Calculated results with some random noise added

We ran approximate HSE06 on one Si atom in place of a host Y atom adjacent to Si on the Y sublattice in cubic Y2O3 [Ia-3] and found that its transition level above valence band (+3/+2) is 0.53 eV. When one Al atom in place of a host La atom and substitutional Ge on the La site on neighbouring sites in hexagonal La2O3 is calculated with approximate HSE06, the pair binding energy at total charge -3 is 0.53 eV. We ran approximate HSE06 on C on O's site next to Ge on Zr's site in monoclinic ZrO2 and found that its fixed-charge binding energy for C_O(+2) + Ge_Zr(0) → C_O–Ge_Zr(+2) is 3.15 eV. When a H interstitial beside the Sc vacancy in cubic Sc2O3 [Ia-3] is calculated with approximate HSE06 (remark: the host may rearrange around v_Sc–H_i(+2); the host may rearrange around v_Sc(+1)), the energy gain upon v_Sc(+1) + H_i(+1) → v_Sc–H_i(+2) is 0.68 eV. We ran approximate HSE06 on B on Mg's site next to a vacancy of O in B1 MgO (remark: B_Mg–v_O can rearrange into a lower defect) and found that its 0/-1 charge-state transition energy above the VBM is 5.88 eV. We ran approximate HSE06 on a V_Al vacancy in α-Al2O3 [R-3c] (remark: the host may rearrange around v_Al(+1); v_Al can rearrange into a lower defect) and found that its (+1/0) level measured from the valence band maximum is 0.89 eV. When Ca occupying one Ga site adjacent to a vacancy left by a missing O atom in monoclinic Ga2O3 is calculated with approximate HSE06, the energy gain upon Ca_Ga(+1) + v_O(+2) → Ca_Ga–v_O(+3) is 0.16 eV. We ran approximate HSE06 on the Be_B-O_N pair in cubic BN and found that its binding energy (positive if they attract) (Be_B(-1) + O_N(+1) → Be_B–O_N(0)) is 1.23 eV. When the Si vacancy beside Sc replacing a Si atom in 4H-SiC is calculated with approximate HSE06 (remark: Sc_Si–v_Si(-4) may not be converged; Sc_Si–v_Si can rearrange into a lower defect; v_Si can rearrange into a lower defect), the reaction energy gain for Sc_Si(-1) + v_Si(-3) → Sc_Si–v_Si(-4) is -0.85 eV. We ran approximate HSE06 on Mg at a Hf site next to Ti on the Hf site in HfO2 [Pca21] and found that its energy of the -2/-3 transition below the conduction band bottom is 1.74 eV. We ran approximate HSE06 on B on the Si site paired with B replacing a Si atom in sinoite (Si2N2O) and found that its reaction energy gain for B_Si(-1) + B_Si(0) → B_Si–B_Si(-1) is 0.26 eV. We ran approximate HSE06 on a complex of an extra O atom between lattice sites and an interstitial F atom at nearest-neighbour separation in germanium and found that its pair binding energy for a Fermi level at mid-gap is 0.52 eV.